# A fitted model's guesses

ML-DFT-r2SCAN run on Si3SnTe8 (space group I41/a) finished: mean electron effective mass = 0.67 m_e
ML-DFT-HSE06 run on Ge3Li5Nb5O25Si2 (space group P-1) finished: electronic permittivity = 3.85
ML-HSE06 + SOC run on AlGaN (87.5% Al)/In0.25Al0.3125Ga0.4375N heterojunction on a (0001) Al0.6875Ga0.3125N substrate (remark: this method failed a lab check) finished: hole barrier from the first layer into the second = -0.78 eV
ML-DFT-r2SCAN run on Si2TaTi2 (space group P4/mbm) finished: phonon-limited resistivity at 300 K = 16.9 μΩ cm
ML-r2SCAN+rVV10 with HSE06 band edges run on GaK2SSe3 (space group P21/c), Se vacancy, at the chemical potential limit most favorable to the defect (remark: further charges may be stable) finished: formation energy with Fermi level in mid gap = 0.37 eV
ML-DFT-PBEsol run on Co4Ti3 (space group I4/mmm) finished: phonon-limited resistivity at 300 K = 30.1 μΩ cm
ML-r2SCAN+rVV10 with HSE06 band edges run on KLiTe3Zr (space group P21/m), Te-on-K antisite defect (remark: further charges may be stable) finished: transition level above valence band (0/-1) = 0.53 eV
ML-r2SCAN+rVV10 with HSE06 band edges run on hexagonal molybdenum ditelluride (0001)/indium phosphide (110), fit 2 finished: valence offset (film less substrate) = 0.31 eV
ML-DFT-r2SCAN run on crystalline IrRu/a-HfO2 gate stack (remark: a learned potential made the glass) finished: unrelaxed work of separation = 1.53 J/m²
ML-r2SCAN+rVV10 run on Cu2Rb2S4Th (space group C2/m) finished: formation energy = -1.42 eV/atom
ML-r2SCAN+rVV10 run on neodymium monotelluride (100) on a cubic boron nitride (111)B substrate, fit 2 (remark: this method failed a lab check) finished: work of separation = 1.84 J/m²
ML-HSE06 + SOC run on In0.0625Al0.75Ga0.1875Sb/In0.25Al0.75Sb on GaSb(001) (remark: this method failed a lab check) finished: electron barrier from the first layer into the second = -0.02 eV